These calculated values have been blurred a little, so none is exact

compound & symmetry & case & theory & remark & result \\
\hline
ordered zinc-blende SiGe & - & Mn diffusing interstitially, charge state 0, unpaired electrons: 3 & approximate DFT-r2SCAN & - & ΔE$_{m}$ for 3D migration 0.81 eV \\
indium phosphide & - & S-Sn pair (S$_{P}$–Sn$_{In}$) & approximate DFT-HSE06 & - & charge-state transition level (2+/0) referenced to the VBM 1.14 eV \\
sapphire (alumina) & - & Ca-Zn pair (Ca$_{Al}$–Zn$_{Al}$) & approximate DFT-HSE06 & - & binding energy E$_{b}$ (neutral defects, energy cost of separating the pair) 0.78 eV \\
cubic scandium oxide & Ia$\bar{3}$ & N-vacancy pair (N$_{O}$–V$_{Sc}$) & approximate DFT-HSE06 & - & charge-state transition level (+/0) referenced to the VBM 2.04 eV \\
hafnium oxide & Pca2$_{1}$ & La-Sr pair (La$_{Hf}$–Sr$_{Hf}$) & approximate DFT-HSE06 & - & binding energy E$_{b}$ ((La$_{Hf}$-Sr$_{Hf}$)$^{-}$ formed from La$_{Hf}^{-}$ + Sr$_{Hf}^{0}$, energy cost of separating the pair) -0.1 eV \\
3C-silicon carbide & - & vacancy-assisted diffusion of substitutional Sn on Si sites, charge state +1, unpaired electrons: 1 & approximate DFT-HSE06 & - & ΔE$_{m}$ for 3D migration 7.85 eV \\
hexagonal La2O3 & P-3m1 & Zr on La's site next to a vacancy of La & approximate DFT-HSE06 & the host may rearrange around Zr_La–v_La(+1); the host may rearrange around v_La(0) & binding energy E$_{b}$ ((Zr$_{La}$-V$_{La}$)$^{+}$ formed from Zr$_{La}^{+}$ + V$_{La}^{0}$, energy cost of separating the pair) 0.27 eV \\
HfSiO4 & I41/amd & N on O's site next to P on Si's site & approximate DFT-HSE06 & - & charge-state transition level (+/0) referenced to the VBM 1.74 eV \\
bixbyite indium oxide & Ia$\bar{3}$ & C-C pair (C$_{O}$–C$_{O}$) & approximate DFT-HSE06 & a level of C_O–C_O may be missing & binding energy E$_{b}$ (neutral defects, energy cost of separating the pair) 5.08 eV \\
zinc-blende boron arsenide & - & Ta diffusing interstitially, charge state 0, unpaired electrons: 1 & approximate DFT-r2SCAN & - & ΔE$_{m}$ for 3D migration 3.6 eV \\
gallium nitride & - & Ca diffusing interstitially, charge state +2 & approximate DFT-HSE06 & - & barrier to migration along the (0 0 1) plane 1.71 eV \\
zinc-blende ZnS & - & Cl-H pair (Cl$_{S}$–H$_{i}$) & approximate DFT-HSE06 & Cl_S–H_i(+2) is lower with its parts further apart & binding energy E$_{b}$ (Fermi level at the valence band maximum, energy cost of separating the pair) -0.45 eV \\
β-Ga2O3 & C2/m & Ge on Ga's site next to a vacancy of Ga & approximate DFT-HSE06 & the host may rearrange around Ge_Ga–v_Ga(+1) & charge-state transition level (+/0) referenced to the VBM 1.3 eV \\
alpha-quartz SiO2 & P3221 & Sn on Si's site next to a vacancy of O & approximate DFT-HSE06 & - & binding energy E$_{b}$ (neutral defects, energy cost of separating the pair) 2.12 eV \\
zircon-type ZrSiO$_{4}$ & - & F-vacancy pair (F$_{O}$–V$_{Si}$) & approximate DFT-HSE06 & F_O–v_Si can rearrange into a lower defect & charge-state transition level (0/3−) referenced to the VBM 2.13 eV \\
beta-silicon nitride & P6$_{3}$/m & Ti-vacancy pair (Ti$_{Si}$–V$_{Si}$) & approximate DFT-HSE06 & Ti_Si–v_Si(0) can rearrange into a lower defect; the host may rearrange around Ti_Si–v_Si(0); Ti_Si–v_Si can rearrange into a lower defect; v_Si can rearrange into a lower defect & binding energy E$_{b}$ (neutral defects, energy cost of separating the pair) 0.88 eV \\
magnesium oxide & - & N-Ti pair (N$_{O}$–Ti$_{Mg}$) & approximate DFT-HSE06 & - & charge-state transition level (+/0) referenced to the VBM 4.2 eV \\
germanium & - & As-vacancy pair (As$_{Ge}$–V$_{Ge}$) & approximate DFT-HSE06 & - & binding energy E$_{b}$ ((As$_{Ge}$-V$_{Ge}$)$^{0}$ formed from As$_{Ge}^{+}$ + V$_{Ge}^{-}$, energy cost of separating the pair) 0.52 eV \\
InGaZnO4 & P2/m & N on O's site next to a vacancy of O, an ordered alloy & approximate DFT-HSE06 & - & charge-state transition level (2+/+) under the CBM 1.73 eV \\
fluorite-type calcium fluoride & - & Zr diffusing interstitially, charge state +2, unpaired electrons: 2 & approximate DFT-HSE06 & r2SCAN's barrier changed by -0.58 eV from the smaller supercell to the larger, so it may not be converged in the cell's size; The lowest form's or the saddle's largest moves, in the smaller cell and then in HSE06, add up to over 0.8 Å, so HSE06's value is less sure & ΔE$_{m}$ for 3D migration 3.22 eV \\
sinoite (disilicon dinitride oxide) & - & F-P pair (F$_{O}$–P$_{Si}$) & approximate DFT-HSE06 & - & charge-state transition level (0/2−) referenced to the VBM 5.33 eV \\
aluminum nitride & - & Be-Hf pair (Be$_{Al}$–Hf$_{Al}$) & approximate DFT-HSE06 & - & binding energy E$_{b}$ ((Be$_{Al}$-Hf$_{Al}$)$^{0}$ formed from Be$_{Al}^{-}$ + Hf$_{Al}^{+}$, energy cost of separating the pair) 0.38 eV \\
bulk 2H-molybdenum disulfide & - & vacancy-assisted diffusion of substitutional Se on S sites, charge state 0 & approximate DFT-r2SCAN & At the highest saddle the closed shell isn't the lowest electronic state; If the spin changes on the way, to 2 unpaired electrons, the barrier in r2SCAN could be as low as 2.49 eV; If the spin changes on the way, to 2 unpaired electrons, the barrier in HSE06 could be as low as 2.41 eV & barrier to migration along the (0 0 1) plane 2.73 eV \\
m-zirconia & - & Nb-Si pair (Nb$_{Zr}$–Si$_{Zr}$) & approximate DFT-HSE06 & - & charge-state transition level (2+/+) referenced to the VBM 1.25 eV \\
zinc oxide & - & Cl-N pair (Cl$_{O}$–N$_{O}$) & approximate DFT-HSE06 & - & binding energy E$_{b}$ ((Cl$_{O}$-N$_{O}$)$^{0}$ formed from Cl$_{O}^{+}$ + N$_{O}^{-}$, energy cost of separating the pair) 0.61 eV \\
rutile SnO2 & P42/mnm & Nb on Sn's site next to a vacancy of O & approximate DFT-HSE06 & - & binding energy E$_{b}$ ((Nb$_{Sn}$-V$_{O}$)$^{3+}$ formed from Nb$_{Sn}^{+}$ + V$_{O}^{2+}$, energy cost of separating the pair) -0.29 eV \\
ZnTe & F-43m & Na migration by the interstitial mechanism, zinc-blende, charge +1 & approximate DFT-r2SCAN & - & ΔE$_{m}$ for 3D migration 0.69 eV \\
gallium arsenide & - & Sb diffusing interstitially, charge state +1 & approximate DFT-HSE06 & - & ΔE$_{m}$ for 3D migration 1.42 eV \\
rhombohedral lanthanum aluminate & - & Hf-vacancy pair (Hf$_{Al}$–V$_{Al}$) & approximate DFT-HSE06 & the host may rearrange around Hf_Al–v_Al(+2); the host may rearrange around v_Al(+1) & binding energy E$_{b}$ ((Hf$_{Al}$-V$_{Al}$)$^{2+}$ formed from Hf$_{Al}^{+}$ + V$_{Al}^{+}$, energy cost of separating the pair) -0.04 eV \\
h-BN & P63/mmc & B on N's site next to B on N's site & approximate DFT-HSE06 & - & charge-state transition level (+/0) referenced to the VBM 0.68 eV \\
rutile titanium dioxide & - & Mg-Mg pair (Mg$_{Ti}$–Mg$_{Ti}$) & approximate DFT-HSE06 & sensitive to the host's soft mode; the host may rearrange around Mg_Ti–Mg_Ti(0); Mg_Ti–Mg_Ti(-4) may not be converged & charge-state transition level (0/4−) referenced to the VBM 0.4 eV \\